Machine-learning estimates for materials that may not exist (not first-principles results):

ML-DFT (r2SCAN) run on Nb5As4 [No. 87] finished: transverse sound speed = 3.02 km/s
ML-DFT (r2SCAN) run on POCl3 [No. 62] finished: r2SCAN gap without the coupling = 5.06 eV